# Neural-network predictions for known or invented materials

With ML-r2SCAN+rVV10 shifted to the HSE06 gap, we obtain for C30H32I6NiO4P2S4 (P-1) an ideal solar cell efficiency η (thickness L = 0.5 μm, direct absorption) of 2.0 %.